Machine-learning estimates, not calculations

At the surrogate HSE06 hybrid DFT level, an Al_Si-F_C pair in 4H-SiC (remark: shallow levels aren't counted) shows a (2+/0) transition level above the valence band of 1.56 eV. According to estimated HSE06 hybrid DFT, an As_Ca-Ti_Ca pair in fluorite CaF2 (remark: shallow levels aren't counted) has a (1-/3-) transition level above the valence band of 7.93 eV. According to estimated HSE06 hybrid DFT, an As_B-Y_B pair in cubic BAs has a pair binding energy (Fermi energy at the valence band edge, energy cost of separating the pair) of 0.06 eV. At the ML-HSE06 hybrid DFT level, an In_Ge-Mg_Ge pair in α-quartz GeO2 (space group P3_121) (remark: shallow levels aren't counted) shows a (1-/2-) double acceptor level above the valence band of 3.55 eV. According to ML-estimated HSE06 hybrid DFT, vacancy-assisted diffusion of substitutional Li on Ga sites in zinc blende GaAs (5- charge state) has a migration barrier of 1.84 eV. At the surrogate r2SCAN meta-GGA level, vacancy-assisted diffusion of substitutional Na on Ti sites in rock salt TiC shows a migration barrier of 4.64 eV. According to ML-HSE06 hybrid DFT, a Cu_Ga-P_i pair in 3C-GaP has a pair binding energy ((Cu_Ga-P_i)′ from Cu_Ga′′ + P_i^{•}, energy cost of separating the pair) of 1.48 eV. At the ML-HSE06 hybrid DFT level, an Al_Si-Sn_Hf pair in hafnon (HfSiO4) shows a pair binding energy (Fermi energy at the conduction band edge, energy cost of separating the pair) of -0.5 eV. At the ML-estimated HSE06 hybrid DFT level, Fe on Al's site next to Re on Al's site in wurtzite AlN (space group P63mc) shows a pair binding energy ((Fe_Al-Re_Al)^{•••} from Fe_Al^{×} + Re_Al^{•••}, energy cost of separating the pair) of -0.05 eV. According to surrogate HSE06 hybrid DFT, Mn migration by the interstitial mechanism in LaAlO3 (space group R-3c) (rhombohedral, charge +1) has a migration barrier of 1.56 eV. At the ML-predicted HSE06 hybrid DFT level, a Cr_i-F_i pair in wurtzite GaN shows a pair binding energy ((Cr_i-F_i)^{•} from Cr_i^{••} + F_i′, energy cost of separating the pair) of 1.49 eV. According to ML-estimated HSE06 hybrid DFT, a Re_W-Zr_W pair in 2H-WSe2 has a pair binding energy ((Re_W-Zr_W)′ from Re_W^{•} + Zr_W′′, energy cost of separating the pair) of 0.87 eV.